# Predictions of a model fitted to DFT (not first-principles results)

With an ML model of the study of a defect (r²SCAN, against HSE06's band edges), we obtain for the point defect Ti_Nb in rhombohedral Li4TaNb3O12 (R3) (remark: further charges may be stable) a defect's formation energy in mid-gap, under the growth that favours it of -0.1 eV. With ML-HSE06+SOC, we obtain for the InPSb (Sb content 6.25%)/In0.875Ga0.125As0.875P0.125 heterojunction, coherently strained to (110)-oriented InP0.9375Sb0.0625 (remark: this method failed a lab check) a hole barrier from the first layer into the second of -0.3 eV. With ML-r²SCAN with HSE06 band edges, we obtain for YB12/CdS(0001) (remark: this method failed a lab check) an electron barrier of -0.1 eV. Calculations on the RhTe2/ML WSSe (S side down) contact with ML-r²SCAN+rVV10 yield a unrelaxed work of separation of 0.3 J/m². With ML-r²SCAN+U, we obtain for monoclinic Ca2CoMoO6 (P21/c) a bulk modulus of 156 GPa. Calculations on the manganese–nickel anti-site defect pair in orthorhombic MnNiGe (Pnma) (charge: 0) with ML-r2SCAN yield an energy to exchange two nearby atoms of 1.0 eV. With ML-r2SCAN, we obtain for hexagonal GeMnP (P-62m) a bulk modulus of 82 GPa. With ML-r²SCAN with HSE06 band edges, we obtain for the point defect Sr_Sc in orthorhombic Sr2ScGaTe5 (Cmc21) (remark: further charges may be stable) a transition level above valence band (0/-1) of 0.1 eV. With ML-r²SCAN+U, we obtain for Cs2KMnF6 (I4/mmm) (remark: without LO-TO splitting) a top optical phonon of 555 cm⁻¹. With an ML model of the study of adsorption in HSE06 (starting from r²SCAN's structures), we obtain for the (0001) surface of Sc2Co3Rh (P63/mmc) an adsorption energy of H by HSE06 of -0.8 eV. With ML-HSE06, we obtain for cubic Cs2KMoF6 (Fm-3m) a predicted band gap of 4.2 eV. Calculations on a (0001)-oriented surface of trigonal GaAl5Sb6 (P31m) (from the bulk band edges) with ML-r²SCAN+rVV10 yield an ionization potential of 4.8 eV. Calculations on GdB6/4H-SiC(000-1) with ML-r²SCAN with HSE06 band edges (remark: this method failed a lab check; 4f levels left out) yield an electron barrier of 2.8 eV. Calculations on ZnSe/AlAs0.75Sb0.25 on InP(001) with ML-HSE06+SOC (remark: this method failed a lab check) yield an electron barrier from the first layer into the second of 0.3 eV. With ML-r²SCAN+rVV10, we obtain for orthorhombic Rb6Po4AsPS4 (Cmmm) a hole mass of 0.9 m_e. Calculations on interstitial H in Mg2Mo3O8 (P63mc) with ML-HSE06 (remark: further charges may be stable) yield a transition level above valence band (+1/0) of 1.7 eV. Calculations on the InGaAs (In content 62.5%)/In0.125Al0.5625Ga0.3125As0.3125Sb0.6875 heterojunction, coherently strained to (001)-oriented InP with ML-HSE06+SOC (remark: this method failed a lab check) yield a hole barrier from the first layer into the second of -0.4 eV. Calculations on interstitial H in RaCuScS3 (P-1) with ML-r²SCAN with HSE06 band edges (remark: further charges may be stable) yield a transition level above valence band (0/-1) of 1.4 eV. Calculations on interstitial H in As2O5 (C2/c) with ML-r²SCAN with HSE06 band edges (remark: further charges may be stable) yield a transition level above valence band (+1/0) of 3.4 eV. Calculations on monoclinic KAgYI5 (C2/c) with ML-r²SCAN+rVV10 yield an energy of formation of -1.3 eV per atom. Calculations on FrCdCl3 (I-4) with ML-r²SCAN+rVV10 yield a hole mass of 2.6 m_e. With ML-HSE06, we obtain for triclinic Ca4Ga3Mo5F34 (P-1) a predicted band gap of 1.6 eV. With ML-r²SCAN+rVV10, we obtain for C8ZrGe3Te4 (R-3m) a plasma frequency of 2.7 eV. Calculations on Ta2Al2Ag4O11 (P-1) with ML-HSE06 yield a predicted band gap of 1.0 eV.